ML-HSE06 predicts that orthorhombic NaVO(SeO4)2 (P212121, #19) has a predicted band gap of 3.41 eV. ML-r2SCAN predicts that rhombohedral Li3GaS3 (R-3, #148) (remark: without LO-TO splitting) has a highest zone-center phonon of 430 cm⁻¹. ML-r2SCAN+rVV10 gives a bilayer of YBr3 (remark: this method failed a lab check) a work of separation of 0.160 J/m². ML-r2SCAN gives NaSrNb2O6F (I-4m2) an electron effective mass of 0.53 electron masses.